Estimates for ideal, clean interfaces

Calculations on cubic PtIn2(111) deposited on tetragonal BiOI(001) with ML-r2SCAN+rVV10 (remark: this method failed a lab check: work of separation) yield a work of separation of 0.37 J/m². With ML-r2SCAN+rVV10, we obtain for Pnma MgB4(100) on P-421m BaSe3(100) a work of separation of 1.11 J/m². Calculations on P63/mmc AuSn(10-11) on P4/mmm NbRu(111) with ML-r2SCAN+rVV10 yield a work of separation of 3.34 J/m². With ML-r2SCAN+rVV10, we obtain for orthorhombic Pt3Ge2(101) deposited on orthorhombic Nb3B4(001) a work of separation of 4.05 J/m². Calculations on rhombohedral MoB2(01-12) deposited on monoclinic Pt6Si5(001) with ML-r2SCAN+rVV10 yield a work of separation of 3.46 J/m². Calculations on Cr(110) on NbSi2(0001) (C40 structure) with ML-r2SCAN+rVV10 (remark: this method has passed no lab check, and failed one on pairs that react) yield a work of separation of 4.41 J/m². Calculations on hexagonal Nb2GaC(0001) deposited on cubic BaS(100) with ML-r2SCAN+rVV10 (remark: this method failed a lab check: work of separation) yield a work of separation of 1.37 J/m². Calculations on orthorhombic GeS(001) deposited on rhombohedral RbLuSe2(0001) with ML-r2SCAN+rVV10 yield a work of separation of 0.34 J/m². With ML-r2SCAN+rVV10, we obtain for monoclinic BiVO4(010) deposited on monoclinic HfSe3(001) a work of separation of 0.29 J/m². Calculations on hexagonal Ti(0001) deposited on monoclinic PbTi3O7(001) with ML-r2SCAN+rVV10 (remark: this method failed a lab check: work of separation) yield a work of separation of 3.74 J/m². With ML-r2SCAN+rVV10, we obtain for cubic Pd3Sn(111) deposited on cubic Rh(111) a work of separation of 3.63 J/m². With ML-r2SCAN+rVV10, we obtain for P-3m1 Mg3Nb6O11(10-10) on Pnma MoO3(100) a work of separation of 1.93 J/m².